ML estimates for real and hypothetical materials (not simulated directly):

tetragonal CaGeSb2 in I-42d, antimony-on-calcium antisite / ML-DD-RSH-CAM (remark: further charges may be stable) / (1+/0) charge transition level above the VBM: 0.4 eV
tetragonal ordered CdTe0.25Se0.5S0.25 in I-42m, indium atom occupying a cadmium lattice site / ML-r²SCAN+rVV10 with HSE06 band edges (remark: further charges may be stable) / (1+/0) charge transition level above the VBM: 1.5 eV
ScTaO4 in Pnc2, As on Ta's site / ML-r²SCAN with HSE06 band edges (remark: further charges may be stable) / (1+/0) charge transition level above the VBM: 1.1 eV
InGeF5 in Immm, Sr on In's site / ML-r²SCAN with HSE06 band edges (remark: further charges may be stable) / (1+/0) charge transition level above the VBM: 0.8 eV
orthorhombic silver(III) oxide in Fdd2, praseodymium atom occupying a silver lattice site / ML-hybrid DFT (HSE06) (remark: further charges may be stable; 4f levels left out) / (1+/0) charge transition level above the VBM: 0.8 eV
tetragonal GaHg2CuS4 in I-4, silicon atom occupying a gallium lattice site / ML-hybrid DFT (HSE06) (remark: further charges may be stable) / (1+/0) charge transition level above the VBM: 0.9 eV
LiNdSe2 in R-3m, interstitial Li / ML-hybrid DFT (HSE06) (remark: further charges may be stable; 4f levels left out) / (1+/0) charge transition level above the VBM: 2.2 eV
tilasite (CaMgAsO4F), aluminum atom occupying a magnesium lattice site / ML-DD-RSH-CAM (remark: further charges may be stable) / (1+/0) charge transition level above the VBM: 7.5 eV
Sr7ZrSi6O21 in R-3, N on O's site / ML-hybrid DFT (HSE06) (remark: further charges may be stable) / (1+/0) charge transition level above the VBM: 0.7 eV
rhombohedral SnRu4Zr3 in R-3m, antimony atom occupying a tin lattice site / ML-r²SCAN with HSE06 band edges (remark: further charges may be stable) / (1+/0) charge transition level above the VBM: 0.6 eV
GeS2 in Fdd2, F on S's site / ML-hybrid DFT (HSE06) (remark: further charges may be stable) / (1+/0) charge transition level above the VBM: 1.8 eV
Cd5OS4 in I-4m2, V on Cd's site / ML-hybrid DFT (HSE06) (remark: further charges may be stable) / (1+/0) charge transition level above the VBM: 1.7 eV
monoclinic Au2CsF7 in C2/c, oxygen atom occupying a fluorine lattice site / ML-r²SCAN with HSE06 band edges (remark: further charges may be stable) / (1+/0) charge transition level above the VBM: 0.7 eV
tetragonal zirconia in P42/mbc, interstitial zirconium / ML-hybrid DFT (HSE06) (remark: further charges may be stable) / (1+/0) charge transition level above the VBM: 4.3 eV
triclinic GaLu5S9 in P-1, silicon atom occupying a gallium lattice site / ML-r²SCAN with HSE06 band edges (remark: further charges may be stable) / (1+/0) charge transition level above the VBM: 2.7 eV
orthorhombic copper vanadium telluride in Iba2, fluorine atom occupying a tellurium lattice site / ML-DD-RSH-CAM (remark: further charges may be stable) / (1+/0) charge transition level above the VBM: 0.0 eV